Machine-learning estimates, not calculations

According to ML-estimated r²SCAN+rVV10, cubic ScPt₃(110) on top of tetragonal TiAl₃(001) has a separation work of 5.06 J m-2.

According to ML-estimated r²SCAN+rVV10, tetragonal Co₂B(101) on top of monoclinic Ni₃Sn₄(100) has a separation work of 3.57 J m-2.

According to ML-estimated r²SCAN+rVV10, P-3m1 BaMg2As2(0001) on Pnma Sb2S3(100) has a separation work of 0.43 J m-2.

At the ML-estimated r²SCAN+rVV10 level, hexagonal NbN(101̄0) on top of tetragonal TlInSe₂(211) (remark: this method failed a lab check: work of separation) shows a separation work of 0.64 J m-2.

At the ML-estimated r²SCAN+rVV10 level, tetragonal CuAl₂(211) on top of tetragonal CoPt(101) shows a separation work of 3.74 J m-2.

At the ML-estimated r²SCAN+rVV10 level, Fd-3m Pd13Te3(100) on Cmce KO(010) (remark: this method failed a lab check: work of separation) shows a separation work of 0.92 J m-2.

At the ML-estimated r²SCAN+rVV10 level, γ′-Cu₃Al(001) on top of tetragonal NbAs(001) shows a separation work of 3.78 J m-2.

According to ML-estimated r²SCAN+rVV10, P63/mmc Re(0001) on I4/mmm VNi3(001) has a separation work of 6.1 J m-2.

According to ML-estimated r²SCAN+rVV10, monoclinic Ni₃Sn₄(100) on top of cubic BaTe(100) (remark: this method failed a lab check: work of separation) has a separation work of 1.12 J m-2.

At the ML-estimated r²SCAN+rVV10 level, cubic KZnF₃(100) on top of rhombohedral La₄Ti₃O₁₂(0001) shows a separation work of 1.07 J m-2.

According to ML-estimated r²SCAN+rVV10, I41/amd ScVO4(101) on Fm-3m SrF2(111) has a separation work of 0.95 J m-2.

According to ML-estimated r²SCAN+rVV10, bcc W(110) on top of tetragonal Sr₂ZnN₂(001) (remark: this method failed a lab check: work of separation) has a separation work of 1.1 J m-2.